1L-GeS in contact with Mg(0001) was studied in ML-r2SCAN+rVV10 with HSE06 band edges (remark: this method failed a lab check), where its electron injection barrier equals 0.69 eV.